- La2Mg3Si3 (P63/mcm), (10-13) surface: ML-r2SCAN surface energy γ 0.97 J m-2
- DyMn$_2$O$_6$ (I4/m): ML-r2SCAN E$_{form}$ -2.38 eV atom⁻¹
- 1L MoSe$_2$ supported on Ti (10$\bar{1}$1): ML-r2SCAN+rVV10 rigid work of separation 2.52 J m-2
- Cu$_2$Zn$_2$O$_3$ (Pnna): ML-r2SCAN predicted band gap E$_g$ 0.61 eV
- Ag (001)/Ti-terminated CaTiO$_3$ (010) (orthorhombic perovskite type) stack: ML-r2SCAN+rVV10 (remark: this method failed a lab check) interface separation energy 0.88 J m-2
- Hf$_2$SiC (P6$_3$/mmc), (10$\bar{1}$0) facet: an ML model of the study of adsorption in HSE06+D4 (starting from r2SCAN's structures) H adsorption energy (HSE06+D4) -0.58 eV
- bcc W (110) on top of Sr$_4$As$_2$O (101), coincidence cell 2: ML-r2SCAN+rVV10 (remark: this method failed a lab check) work of separation per unit area 1.56 J m-2
- HfPb3O8 (P-1): ML-r2SCAN clamped-ion permittivity ε$_∞$ computed with the r2SCAN functional 6.30
- Rh2O3(II)-type gallium oxide, H interstitial, at the chemical potential limit most favorable to the defect: ML-r2SCAN with HSE06 band edges (remark: further charges may be stable) defect formation energy E^f for a mid-gap Fermi level 0.53 eV
- In$_{0.375}$Al$_{0.625}$As$_{0.375}$Sb$_{0.625}$/Hg$_x$Cd$_{1-x}$Se (x = 0.6875) heterojunction, coherently strained to (001)-oriented GaSb: ML-HSE06 + SOC (remark: this method failed a lab check) valence-band edge of the first layer above that of the second layer 0.46 eV
- HfRu$_2$Se$_6$ (P6$_3$/mcm): ML-r2SCAN+rVV10 E$_{form}$ -0.67 eV atom⁻¹
- BaPt$_2$Si$_2$ (Cmcm): ML-r2SCAN bulk modulus B$_0$ 78 GPa